| crystal | space group | system | theory | remark | result |
|---|---|---|---|---|---|
| monoclinic BaAu11Al | C2/m, no. 12 | (20-1)-oriented surface | ML-r2SCAN | - | WF 4.36 eV |
| trigonal La4Te2IF2 | P-3m1, no. 164 | - | ML-r2SCAN+rVV10 | - | estimated band gap 0.00 eV |
| K3BAs2 | C2/c | - | ML-r2SCAN+rVV10 | - | hole mass 1.61 m₀ |
| CdS0.375Te0.625/GaSb on Hg0.25Zn0.75Te(001) | - | - | ML-HSE06 + spin-orbit coupling | this method failed a lab check | CBM of GaSb relative to CdS0.375Te0.625 0.27 eV |